Neural-network predictions:

[ML-DD-RSH-CAM with spin-orbit coupling] AlZn2InP2S2 (space group Cmcm): predicted E_gap = 2.59 eV
[ML-r²SCAN] NiAl2O (110) surface (space group P-4m2): surface formation energy = 0.96 J/m2
[ML-HSE06] H22C22S3N6O2 (space group I4mm): predicted E_gap = 3.22 eV
[ML-r2SCAN, quasi-harmonic to first order] Ti2CuGa (space group Fm-3m): mean linear thermal expansion coefficient at 300 K from r2SCAN = 11.0 10⁻⁶/K
[ML-r2SCAN+rVV10 with HSE06 band edges] fluorite-type CdF2 (110) covered by Pb (001): n-SBH = 0.54 eV
[ML-HSE06] Li2TlSb (space group Fm-3m): predicted E_gap = 0.34 eV
[ML-r²SCAN] NbY4Zr2TiN8 (space group C2): predicted E_gap = 0.00 eV
[ML-r2SCAN+U] Cs2MnGeO4 (space group Cmc21): mh = 19.1 m_e
[ML-r2SCAN+rVV10 with HSE06 band edges] perovskite GdGaO3 (100) covered by fcc Co (100) (remark: this method failed a lab check; 4f levels left out): n-SBH = 2.11 eV
[ML-r2SCAN and r2SCAN+rVV10] Li2PtBr6 (space group P-31m): static dielectric constant κ = 7.0
[ML-HSE06] Al2Tl3Ga4N6 (space group R-3m): predicted E_gap = 0.00 eV
[ML-r2SCAN+U] Zn20Ni5Ru3W2O30 (space group C2): CBM effective mass = 0.71 m_e
[ML-r²SCAN] Y2Rh5InB2 (space group P4/mbm): bare plasma frequency ωpl = 2.86 eV
[ML-r²SCAN] Sc2InC (space group P63/mmc), In and Sc on each other's sites, charge: 0: ΔE for site exchange of a nearby atom pair = 3.72 eV
[ML-r²SCAN] Ni2Pt7 (space group P-31m): rigidity modulus = 85 GPa
[ML-r²SCAN] RuSiO6 (100) surface (space group P-421m): ionization potential = 8.11 eV